These calculated values have been blurred a little, so none is exact

[approximate r2SCAN] zincblende ZnTe, B_i diffusion, singly negative: three-dimensional migration energy = 0.85 eV
[approximate HSE06] 4H-SiC (P63mc), vacancy of C next to a vacancy of C: (0/−) CTL above the VBM = 2.7 eV
[approximate HSE06] corundum (Al2O3), Ti_Al-Si_Al complex: (+/0) CTL above the VBM = 5.73 eV
[approximate HSE06] alpha-CaF2, H_i-V_F complex: Eb for Fermi level in the middle of the gap (> 0 is attractive) = -0.29 eV
[approximate HSE06] m-HfO2, Mg_Hf-Mg_Hf complex (remark: the host may rearrange around Mg_Hf–Mg_Hf(+1); a lower state of Mg_Hf–Mg_Hf(+1) may be missing; the host may rearrange around Mg_Hf(+1)): Eb for Mg_Hf^{0} + Mg_Hf^{+} → (Mg_Hf–Mg_Hf)^{+} (> 0 is attractive) = 0.54 eV
[approximate HSE06] HfZrO4 (Pc), La_Hf-Ga_Hf complex, compositionally ordered alloy (remark: the host may rearrange around Ga_Hf–La_Hf(0)): (0/2−) CTL above the VBM = 1.97 eV
[approximate HSE06] C (Fd-3m), H_i-C_i complex: Eb for C_i^{0} + H_i^{0} → (C_i–H_i)^{0} (> 0 is attractive) = 4.08 eV
[approximate HSE06] diamond cubic Si, Ga_Si-B_Si complex: (0/−) CTL above the VBM = 0.04 eV
[approximate HSE06] wurtzite ZnO (P63mc), Si on Zn's site next to Si on Zn's site (remark: Si_Zn–Si_Zn(+4) may not be converged): Eb for Si_Zn^{2+} + Si_Zn^{2+} → (Si_Zn–Si_Zn)^{4+} (> 0 is attractive) = -2.44 eV
[approximate HSE06] zincblende GaAs, N_As-Ga_As complex: Eb for neutral defects (> 0 is attractive) = -0.14 eV
[approximate HSE06] wurtzite GaN (P63mc), As on N's site next to B on Ga's site: Eb for Fermi level in the middle of the gap (> 0 is attractive) = 0.76 eV
[approximate HSE06] zincblende BN, Mn_i diffusion, doubly positive, unpaired electrons: 1 (remark: If the spin changes on the way, to 3 unpaired electrons, the barrier in r2SCAN could be as low as 2.72 eV; If the spin changes on the way, to 3 unpaired electrons, the barrier in HSE06 could be as low as 2.59 eV): three-dimensional migration energy = 2.67 eV
[approximate r2SCAN] α-quartz GeO2, P_i diffusion, net charge +5: migration barrier Em in the [0 0 1] direction = 2.48 eV
[approximate HSE06] CuAu-type InGaAs2, Zn_Ga-C_As complex, compositionally ordered alloy: Eb for Fermi level at the valence band maximum (> 0 is attractive) = -0.32 eV
[approximate HSE06] hafnon (HfSiO4), Ti_Hf-F_O complex (remark: some electrons of F_O–Ti_Hf(-4) may be the host's own): (3−/4−) CTL above the VBM = 6.65 eV
[approximate r2SCAN] tetragonal SrTiO3, Br_i diffusion, singly positive (remark: The lowest form's or the saddle's largest moves, in the smaller cell and then in HSE06, add up to over 0.8 Å, so HSE06's value is less sure): three-dimensional migration energy = 1.45 eV
[approximate HSE06] α-quartz SiO2, Na_i-Mg_Si complex: Eb for Mg_Si^{-} + Na_i^{+} → (Mg_Si–Na_i)^{0} (> 0 is attractive) = 1.7 eV
[approximate HSE06] wurtzite BeO, Zn_i diffusion, doubly positive: migration energy in the (0 0 1) plane = 1.16 eV
[approximate r2SCAN] monoclinic ZrO2, F_i diffusion, singly negative (remark: The lowest form's or the saddle's largest moves, in the smaller cell and then in HSE06, add up to over 0.8 Å, so HSE06's value is less sure): migration energy in the (1 0 0) plane = 1.09 eV
[approximate r2SCAN] fcc Pt, Pt-vacancy-assisted migration of Pt-site Ru (remark: The final single points moved r2SCAN's barrier by -0.27 eV, so it depends on the k-points, or on which electronic state a run finds): three-dimensional migration energy = 2.25 eV
[approximate HSE06] monoclinic Ga2O3, Zr_Ga-Si_Ga complex: Eb for Si_Ga^{+} + Zr_Ga^{+} → (Si_Ga–Zr_Ga)^{2+} (> 0 is attractive) = -0.39 eV
[approximate r2SCAN] hcp Ti, Ti-vacancy-assisted migration of Ti-site Au: migration energy in the (0 0 1) plane = 1.33 eV
[approximate HSE06] InGaZnO4 (P2/m), V_Zn-Ga_Zn complex, compositionally ordered alloy (remark: the host may rearrange around v_Zn(0)): Eb for neutral defects (> 0 is attractive) = 2.32 eV
[approximate HSE06] ZrSiO4 (I41/amd), In migration by the interstitial mechanism, zircon-type, charge +1: migration barrier Em in the [0 0 1] direction = 0.08 eV